Estimated by a model fitted to DFT

* HfO2 (Pca21), Ti_Hf substitution next to an extra, interstitial H atom: ML-HSE06 binding energy associated with Ti_Hf(-1) + H_i(-1) → Ti_Hf–H_i(-2) 0.03 eV
* 4H-SiC, first-neighbour pair formed by a single N atom replacing Si and Cl at a site normally held by C: estimated HSE06 charge-conserving binding energy for Cl_C(+2) + N_Si(+1) → Cl_C–N_Si(+3) 1.64 eV